Estimates for ideal, clean interfaces

ML-r2SCAN+rVV10 run on cubic Ag2O(110)/cubic CoAl2O4(110) interface finished: work of interfacial separation = 1.71 J/m2
ML-r2SCAN+rVV10 run on tetragonal VNi3(001)/CsCl-type NdZn(110) interface finished: work of interfacial separation = 3.36 J/m2
ML-r2SCAN+rVV10 run on I4/mcm Mo5Si3(101) on P-3m1 Ta2C(0001) finished: work of interfacial separation = 4.95 J/m2
ML-r2SCAN+rVV10 run on tetragonal InGaP2(100) [zincblende (110)]/orthorhombic CaTiO3(001) interface finished: work of interfacial separation = 1.11 J/m2
ML-r2SCAN+rVV10 run on bcc Ta(110)/orthorhombic Ag3PS4(100) interface (remark: this method failed a lab check: work of separation) finished: work of interfacial separation = 2.94 J/m2
ML-r2SCAN+rVV10 run on α-Ti3AlC2(0001)/tetragonal Ta3B2(100) interface finished: work of interfacial separation = 4.37 J/m2
ML-r2SCAN+rVV10 run on β-W(100)/tetragonal Ni2B(110) interface finished: work of interfacial separation = 5.53 J/m2
ML-r2SCAN+rVV10 run on orthorhombic BiVO4(010)/cubic NaF(100) interface finished: work of interfacial separation = 0.34 J/m2
ML-r2SCAN+rVV10 run on hexagonal Nb2GaC(0001)/rhombohedral KNdTe2(0001) interface (remark: this method failed a lab check: work of separation) finished: work of interfacial separation = 0.51 J/m2
ML-r2SCAN+rVV10 run on cubic ZrRu(100)/C40 TaGe2(0001) interface finished: work of interfacial separation = 4.19 J/m2
ML-r2SCAN+rVV10 run on bcc Ta(110)/orthorhombic NiSi(001) interface finished: work of interfacial separation = 4.34 J/m2
ML-r2SCAN+rVV10 run on Im-3m Ta(110) on Fm-3m Rh(100) finished: work of interfacial separation = 6.57 J/m2
ML-r2SCAN+rVV10 run on Fd-3m LaRu2(100) on P63/mmc Er(10-10) finished: work of interfacial separation = 3.41 J/m2
ML-r2SCAN+rVV10 run on fcc Pt(111)/cubic KZnF3(100) interface (remark: this method failed a lab check: work of separation) finished: work of interfacial separation = 0.91 J/m2
ML-r2SCAN+rVV10 run on P63/mmc Co(0001) on P4/mmm TiAl(110) finished: work of interfacial separation = 4.08 J/m2
ML-r2SCAN+rVV10 run on tetragonal CrO2(101)/hexagonal GaN(10-10) interface (remark: this method failed a lab check: work of separation) finished: work of interfacial separation = 1.6 J/m2